Estimates, from a fitted model

# ML-estimated bulk modulus B [GPa]
Cu<sub>2</sub>H<sub>9</sub>La<sub>2</sub>O<sub>14</sub>P<sub>2</sub> 61
Er<sub>0.2</sub>Zr<sub>0.8</sub>Ir<sub>3</sub> 270
Co<sub>2</sub>NiSb 150
K<sub>2</sub>MnS<sub>0.05</sub>O<sub>3.95</sub> 30
Cu<sub>2</sub>Sr<sub>3</sub>Te<sub>5</sub> 39
Ga<sub>2</sub>O<sub>7</sub>Sm<sub>2</sub>Sr 160
Au<sub>2</sub>Gd<sub>4</sub>K<sub>4</sub>O<sub>11</sub> 90
Cl<sub>4</sub>MoO<sub>18</sub>Sr 21
Al<sub>2</sub>IrMn<sub>6</sub>O<sub>33</sub>P<sub>3</sub> 30
CaFe<sub>4</sub>O<sub>12</sub> 68
SbSe<sub>2</sub> 30
GdHg<sub>3</sub> 65
As<sub>12</sub>Fe<sub>4</sub>Y 120
HfOSn 130
MnO<sub>4</sub>Y<sub>2</sub> 140
Cr<sub>2</sub>O<sub>4</sub>Se 120
Fm-3m BiYb 56
La<sub>0.43</sub>Hf<sub>0.57</sub> 53
Lu<sub>2</sub>O<sub>7</sub>Ru<sub>2</sub> 210
KNiH3 45
P-1 Ca<sub>4</sub>Hf<sub>0.6</sub>Ti<sub>0.4</sub>N<sub>4</sub> 100
EuPd<sub>3</sub>Ge<sub>0.224</sub>P<sub>0.096</sub> 120
Li<sub>6</sub>MnTl<sub>2</sub> 31
GdRuO4 170
BiO<sub>6</sub>Sm<sub>3</sub> 120
Fe<sub>0.4</sub>Tl<sub>0.6</sub>Cl<sub>3</sub> 14
Ag<sub>4</sub>MgO<sub>3</sub> 90
As<sub>2.7</sub>P<sub>0.3</sub>Te<sub>2</sub> 38
NbSb 130
La2YbRuC6 110
GaS<sub>12</sub>Tm<sub>6</sub> 79
InAsO 69